| Compound | Space group | Functional | Elastic constant (C66) [GPa] |
|---|---|---|---|
| BaV2(P2O7)2 | No. 2 | ML-r²SCAN+U | 47 |
| ZrNbIr6 | No. 123 | ML-r2SCAN | 170 |
| C6H12MnN8O2 | No. 15 | ML-r²SCAN+rVV10 | 7 |
| ordered La2Ge0.5Si0.5 | No. 2 | ML-r2SCAN | 25 |
| ZnInGaS4 | No. 74 | ML-r2SCAN | 23 |
| Mn2FeGe6 | No. 12 | ML-r²SCAN+rVV10 | 67 |
| NbVRhPt | No. 5 | ML-r2SCAN | 146 |
| ScCo4Te4O15 | No. 102 | ML-r²SCAN+U | 49 |
| C10H10Br2Zn2N2 | No. 2 | ML-r²SCAN+rVV10 | 7 |
| Ir3AuCo4 | No. 139 | ML-r2SCAN | 119 |
| Sc2GaNb | No. 38 | ML-r2SCAN | 72 |
| BeZnSn4 | No. 71 | ML-r2SCAN | 16 |
| Ca4AlGaGe6Rh8 | Cm | ML-r2SCAN | 53 |
| DyRh2Si2 | No. 139 | ML-r2SCAN | 137 |
| ordered C4Br6I | No. 15 | ML-r²SCAN+rVV10 | 6 |
| Cd2LuCu3O6 | No. 123 | ML-r2SCAN | 60 |
| Zn2Ga9 | P21/c | ML-r2SCAN | 17 |
| ZrTeSe4 | No. 10 | ML-r²SCAN+rVV10 | 25 |
| C16H8Cl2N6MgO4 | No. 2 | ML-r²SCAN+rVV10 | 9 |
| BaCa3Re2O10 | No. 62 | ML-r2SCAN | 56 |
| La2ZrN2Se2 | No. 139 | ML-r2SCAN | 109 |
| SrBr2F8 | No. 82 | ML-r2SCAN | 11 |
| Li2MgGeSe4 | No. 82 | ML-r2SCAN | 19 |
| CaIn2Ge | No. 123 | ML-r2SCAN | 25 |